Estimated by a model fitted to DFT

| Crystal | Method | Remark | Work of separation [J/m²] |
|---|---|---|---|
| film of cubic TiIr3(100) on orthorhombic Ru5Si3(010) | surrogate r²SCAN+rVV10 | - | 5.02 |
| film of monoclinic MoO2(010) on hexagonal MoN(11-20) | surrogate r²SCAN+rVV10 | - | 2.55 |
| film of orthorhombic Hf3AlN(010) on cubic TiC(100) | surrogate r²SCAN+rVV10 | - | 3.7 |
| film of cubic TiW(110) [bcc (110)] on scheelite-type ZrGeO4(112) | surrogate r²SCAN+rVV10 | this method failed a lab check: work of separation | 3.37 |
| P21/c MoO2(10-1) on Pm-3m BaNbO3(111) | surrogate r²SCAN+rVV10 | - | 3.08 |
| film of orthorhombic Rh2S3(100) on SiC(100) [F-43m] | surrogate r²SCAN+rVV10 | - | 3.64 |
| film of cubic KMgF3(100) on rhombohedral La4Ti3O12(0001) | surrogate r²SCAN+rVV10 | - | 0.9 |
| film of hexagonal Ta5N6(0001) on bcc W(100) | surrogate r²SCAN+rVV10 | - | 2.97 |
| film of hexagonal MgB2(10-11) on rhombohedral PdCoO2(01-12) | surrogate r²SCAN+rVV10 | - | 2.46 |
| film of tetragonal TaO2(110) on orthorhombic CrB(010) | surrogate r²SCAN+rVV10 | - | 3.03 |
| film of orthorhombic YCuS2(100) on orthorhombic CuSbS2(001) | surrogate r²SCAN+rVV10 | - | 0.82 |
| film of tetragonal FePt(100) on trigonal Ge2As2Te5(0001) | surrogate r²SCAN+rVV10 | this method failed a lab check: work of separation | 1.83 |
| Fm-3m ScB12(110) on Pna21 CdP2(110) | surrogate r²SCAN+rVV10 | this method failed a lab check: work of separation | 1.96 |
| R-3m Bi(0001) on Fd-3m Si(100) | surrogate r²SCAN+rVV10 | this method failed a lab check: work of separation | 0.9 |
| film of fcc Th(110) on perovskite PrScO3(001) | surrogate r²SCAN+rVV10 | this method failed a lab check: work of separation | 1.73 |
| film of cubic TaN(100) on hexagonal NbAu2(10-11) | surrogate r²SCAN+rVV10 | - | 2.67 |
| film of L10 MnPt(001) on hexagonal WB2(0001) | surrogate r²SCAN+rVV10 | - | 4.66 |
| Im-3m Ta(110) on Fm-3m CoSi2(111) | surrogate r²SCAN+rVV10 | - | 4.38 |
| Fd-3m LiGa(100) on Pm-3m TiTc(100) | surrogate r²SCAN+rVV10 | - | 3.73 |
| film of L12 CuAu3(111) on rhombohedral Ni3S2(10-11) | surrogate r²SCAN+rVV10 | - | 1.41 |
| film of rock-salt LuN(100) on monoclinic LaVO4(010) | surrogate r²SCAN+rVV10 | - | 1.14 |
| Fm-3m BaSe(100) on P-3m1 ZrS2(0001) | surrogate r²SCAN+rVV10 | - | 0.42 |
| film of hexagonal Mn5Ge3(10-10) on rhombohedral GaF3(01-12) | surrogate r²SCAN+rVV10 | this method failed a lab check: work of separation | 0.82 |
| film of L10 NbIr(101) on monoclinic Nb6C5(11-1) | surrogate r²SCAN+rVV10 | - | 3.65 |
| P-421c Pd4S(100) on P63/mmc NiSb(10-10) | surrogate r²SCAN+rVV10 | - | 2.78 |
| film of rhombohedral RbNdO2(0001) on rhombohedral Sb2Te3(0001) | surrogate r²SCAN+rVV10 | - | 0.37 |
| film of hexagonal TiSe(10-10) on orthorhombic K2S3(010) | surrogate r²SCAN+rVV10 | this method failed a lab check: work of separation | 1.11 |
| film of trigonal Ti6O(0001) on rhombohedral ZnTiO3(0001) | surrogate r²SCAN+rVV10 | this method failed a lab check: work of separation | 3.58 |
| film of C15 ZrW2(111) on 4H-CdBr2(0001) [4H polytype] | surrogate r²SCAN+rVV10 | this method failed a lab check: work of separation | 1.36 |
| film of hexagonal Nb2AlC(10-10) on antifluorite Mg2Si(110) | surrogate r²SCAN+rVV10 | this method failed a lab check: work of separation | 1.75 |
| film of trigonal PtSe2(0001) on WC-type ZrTe(11-20) | surrogate r²SCAN+rVV10 | - | 1.04 |
| film of tetragonal FeNi(101) on TiSi2-type RuAl2(111) | surrogate r²SCAN+rVV10 | this method failed a lab check: work of separation | 3.11 |